Predictions of a model fitted to DFT for real and hypothetical materials:

ML-r²SCAN predicts that CaLaIn$_2$ (P4/mmm, no. 123) has a lightness in the CIE L*a*b* color space of 83.8.

ML-r²SCAN predicts that Ti$_4$CuSi$_3$ (Pmm2, no. 25) has a lightness in the CIE L*a*b* color space of 75.1.